Compound & Symmetry & Case & Functional & Remark & Result \\
\hline
molybdenum in palladium at 800 K & - & - & ML-DFT-r2SCAN & - & grain boundary segregation free energy -0.16 eV \\
tetragonal Ir$_2$NbAl(112) & I4/mmm & - & ML-DFT-r2SCAN & - & E$_{vac}$ − E$_F$ 4.58 eV \\
SrCu4O3 & Pbcn & - & ML-DFT-r2SCAN & - & heat of formation -1.12 eV per atom \\
amorphous hafnium aluminum zirconium oxide (Al/(Hf+Al+Zr) = 0.27, Zr/(Hf+Al+Zr) = 0.08) & - & - & ML-r2SCAN+rVV10 & a learned potential made the glass & elastic modulus 153 GPa \\
RbAgO (100)/Si$_2$N$_2$O (110) & - & - & ML-r2SCAN+rVV10 with HSE06 band edges & - & valence band step from Si$_2$N$_2$O to RbAgO 1.14 eV \\
cubic Ru$_2$MgGa(111) & F$\bar{4}$3m & - & ML-r2SCAN+rVV10 & - & γ$_{surf}$ 1.87 J m-2 \\
triclinic CsHPO$_3$F & P$\bar{1}$ & - & ML-DFT-r2SCAN & - & static k value 5.48 \\
monoclinic Y$_6$CoTe$_5$ & C2/m & - & ML-r2SCAN+rVV10 & - & heat of formation -1.36 eV per atom \\
tetragonal Li$_2$ZnGeTe$_4$ & I$\bar{4}$2m & - & ML-r2SCAN+rVV10 & without LO-TO splitting & maximum zone-center phonon frequency (no LO-TO splitting) 332 1/cm \\
Ge (111) contacted by Zr$_2$Cu & - & - & ML-r2SCAN with HSE06 band edges & this method failed a lab check & barrier height Φ$_{Bn}$ 0.47 eV \\
amorphous S-Si-Ge (20 at.% Si and 3 at.% Ge, balance S) & - & - & an ML model of a learned potential & - & mass per unit volume 1.79 g/cm^3 \\
cubic ZrRh$_3$Th & Pm$\bar{3}$m & - & ML-DFT-r2SCAN & without LO-TO splitting & maximum zone-center phonon frequency (no LO-TO splitting) 167 1/cm \\
Cu8In7SbSe8S8 & C2 & - & ML-DFT-r2SCAN & - & static k value 14.2 \\
amorphous Se-Ge-Lu-S (25 at.% Ge, 25 at.% Lu and 22 at.% S, balance Se) & - & - & ML-DFT-r2SCAN & a learned potential made the glass & ε(0) 17.8 \\
HoAl6Ni5Ge4 & Amm2 & (012) surface & ML-DFT-r2SCAN & - & E$_{vac}$ − E$_F$ 4.30 eV \\
Ti3Mn4Fe6AuN14 & R-3m & - & ML-DFT-r2SCAN & - & shear modulus μ 97 GPa \\
CsH$_9$Zn$_4$ & R$\bar{3}$ & - & ML-DFT-r2SCAN & - & shear modulus μ 9.4 GPa \\
antiperovskite La$_3$SnC & - & neutral carbon monovacancy (VC), C-rich & ML-DFT-r2SCAN & - & defect formation enthalpy ΔH$_f$ 0.78 eV \\
CsAlZnTe3 & P42/mbc & - & ML-r2SCAN+rVV10 & without LO-TO splitting & maximum zone-center phonon frequency (no LO-TO splitting) 344 1/cm \\
Ta (110)/monolayer antimonene contact & - & - & ML-r2SCAN+rVV10 with HSE06 band edges & this method failed a lab check & barrier height Φ$_{Bn}$ 0.80 eV \\
tetragonal FeCo$_2$Pt$_9$ & P4/mmm & - & ML-r2SCAN, quasi-harmonic to first order & - & mean linear thermal expansion coefficient at 300 K from r2SCAN 9.7 ppm/°C \\
orthorhombic BaFe$_3$Ti$_4$O$_{12}$ & Pmmn & Fe–Ti exchange defect, charge: 0 & ML-r2SCAN+U & - & swap energy ΔE$_{swap}$ for two nearby atoms 0.83 eV \\
monoclinic KYP$_4$O$_{12}$(131) & C2/m & from the bulk band edges & ML-DFT-HSE06 & - & ionization energy 9.27 eV \\
amorphous S-Ga (27 at.% Ga, balance S) & - & - & ML-DFT-r2SCAN & a learned potential made the glass & ε(0) 8.2 \\
crystalline HfAlN2 on amorphous ZrO2 & - & - & ML-DFT-r2SCAN & a learned potential made the glass; this method failed a lab check & effective work function 3.60 eV \\
a-HfSiO$_4$–crystalline Ta$_3$Al interface, with 7 interfacial O atoms per nm² & - & - & ML-DFT-r2SCAN & a learned potential made the glass & unrelaxed interfacial separation energy per unit area 1.40 J m-2 \\
C7H9NO6S & P-1 & - & ML-r2SCAN+rVV10 & - & hole effective mass 8.4 m0 \\
Y3V35Ga21C4 & Immm & (101) surface & ML-DFT-r2SCAN & - & γ$_{surf}$ 2.03 J m-2 \\
Sr3WO6 & R-3 & Ca on Sr's site & ML-DFT-HSE06 & further charges may be stable & E(+1/0) - E$_{VBM}$ 0.96 eV \\
β-Ga$_2$O$_3$ (100) contacted by RuGa & - & - & ML-DFT-r2SCAN & - & interfacial energy per unit area (γ$_{int}$) 1.44 J m-2 \\
cubic Sc$_2$Sn$_2$O$_7$ & Fd$\bar{3}$m & oxygen vacancy (V$_{\mathrm{O}}$) diffusion, ion charge: -2, path: the easiest & ML-HSE06 on a learned potential's paths & - & migration energy ΔE$_m$ 0.63 eV \\
amorphous Si77H16O7 at 2.380 g/cm³ & - & - & ML-DFT-r2SCAN & a learned potential made the glass & ε(0) 14.8 \\